{"compound": "monoclinic Al7O2F17", "space_group": "C2", "method": "ML-DFT (r2SCAN)", "predicted band gap [eV]": 6.53}
{"compound": "trigonal CuIrTeO6", "space_group": "P-31c", "method": "ML-DFT (r2SCAN)", "remark": "without LO-TO splitting", "highest zone-center phonon [cm-1]": 634}
{"compound": "Zn16VW7O32", "space_group": "C2", "method": "ML-r²SCANh", "formation energy [eV/atom]": -1.77}
{"compound": "Al3Ca/a-Al2O3", "method": "ML-DFT (r2SCAN)", "remark": "a learned potential made the glass; this method failed a lab check", "effective work function [eV]": 3.38}
{"compound": "CaNi2Cu3", "space_group": "Cmmm", "system": "(110) surface", "method": "ML-DFT (r2SCAN)", "work function [eV]": 3.09}
{"compound": "rhombohedral Zr4V2W3Bi3", "space_group": "R-3m", "system": "(01-12) slab", "method": "ML-DFT (r2SCAN)", "surface energy [J/m2]": 1.50}
{"compound": "Th11Os8Ta2B2O20", "space_group": "P4/mmm", "method": "ML-DFT (r2SCAN)", "formation energy [eV/atom]": -2.78}
{"compound": "largely disordered CaTi/a-Al2O3", "method": "ML-DFT (r2SCAN)", "remark": "a learned potential made the glass", "unrelaxed work of separation [J/m²]": 3.89}
{"compound": "monoclinic Zr2Pd2Al", "space_group": "C2/c", "method": "ML-DFT (r2SCAN)", "plasma frequency [eV]": 2.74}
{"compound": "NaNbO3/CaZrO3 interface, pseudomorphic on LaInO3(001)", "method": "an ML model of a dielectric-dependent hybrid + spin-orbit coupling", "remark": "this method failed a lab check", "hole barrier from the first layer into the second [eV]": 0.71}
{"compound": "monoclinic PrErS3", "space_group": "P21/m", "method": "ML-DFT (r2SCAN)", "electron effective mass [m_e]": 0.47}
{"compound": "amorphous Al46Bi43Si11 oxynitride with 36% N", "method": "ML-r²SCAN with HSE06's shift", "remark": "a learned potential made the glass; this method failed a lab check", "predicted Tauc gap [eV]": 3.05}
{"compound": "Zn3Fe42SiIr2", "space_group": "P-1", "system": "(001) surface", "method": "ML-DFT (r2SCAN)", "surface energy [J/m2]": 1.84}
{"compound": "hexagonal Cs6InS4", "space_group": "P63mc", "method": "ML-r²SCAN+rVV10", "formation energy [eV/atom]": -1.25}
{"compound": "melt-quenched amorphous SiScOxNy (Si:Sc = 62:38, O:N = 67:33)", "method": "ML-DFT (r2SCAN)", "remark": "a learned potential made the glass", "predicted gap with tail states [eV]": 3.16}
{"compound": "NbB(111)–Os(0001) interface", "method": "ML-r²SCAN+rVV10", "remark": "this method failed a lab check", "work of separation [J/m²]": 5.25}
{"compound": "melt-quenched amorphous Ge0.53Si0.17As0.01S0.29", "method": "ML-r²SCAN+D3", "remark": "a learned potential made the glass", "formation energy [eV/atom]": -0.14}
{"compound": "melt-quenched amorphous Si0.76Sr0.15Al0.09O1.805", "method": "ML-DFT (r2SCAN)", "remark": "a learned potential made the glass", "static dielectric constant": 5.60}
{"compound": "Na3InS3F24", "space_group": "P-3m1", "method": "ML-hybrid DFT (HSE06)", "predicted band gap [eV]": 7.41}
{"compound": "PrAu2In", "space_group": "Fm-3m", "method": "ML-OFR2", "remark": "4f levels left out", "predicted band gap [eV]": 0.00}
{"compound": "monoclinic Sn2TaO6", "space_group": "C2", "system": "(110) slab", "method": "ML-r²SCAN+rVV10", "surface energy [J/m2]": 0.89}
{"compound": "orthorhombic SrCaSi(100)/trirutile ZnSb2O6(100) stack", "method": "ML-r²SCAN+rVV10", "remark": "this method failed a lab check", "work of separation [J/m²]": 2.46}
{"compound": "orthorhombic Tl3Cd2I7", "space_group": "Pbam", "method": "ML-r²SCAN+rVV10", "electron effective mass [m_e]": 0.47}
{"compound": "Al-terminated LiAlO2(101)–Bi(0001) interface", "method": "ML-r²SCAN+rVV10", "remark": "this method failed a lab check", "work of separation [J/m²]": 0.38}
{"compound": "tetragonal zirconia-structured HfO2(001)–TiN(001) interface", "method": "ML-r²SCAN+rVV10 with HSE06 band edges", "electron barrier [eV]": 1.25}
{"compound": "monoclinic Y2AgSn", "space_group": "P21/m", "system": "(10-1) slab", "method": "ML-DFT (PBEsol)", "work function [eV]": 3.17}
{"compound": "monolayer SnS2 on Pb(100)", "method": "ML-r²SCAN+rVV10 with HSE06 band edges", "remark": "this method failed a lab check", "electron barrier [eV]": 0.18}
{"compound": "rhombohedral yttrium cyanamide (Y2(CN2)3)", "space_group": "R-3c", "system": "Mg incorporated on the Y sublattice", "method": "ML-DD-RSH-CAM", "remark": "further charges may be stable", "transition level above valence band (0/-1) [eV]": 1.66}
{"compound": "trigonal TaNbVO6", "space_group": "P-31c", "method": "ML-r²SCAN+U", "electron effective mass [m_e]": 1.89}
{"compound": "a-Zr0.7Be0.3O1.7/single-layer WSe2 stack", "method": "ML-r²SCAN with hybrid band edges", "remark": "a learned potential made the glass; this method failed a lab check", "electron barrier [eV]": 1.38}
{"compound": "Ni6GaAs", "space_group": "P4/mmm", "method": "ML-DFT (r2SCAN)", "shear modulus [GPa]": 91}
{"compound": "rhombohedral Ba2FeHIO2", "space_group": "R-3", "method": "ML-hybrid DFT (HSE06)", "predicted band gap [eV]": 3.12}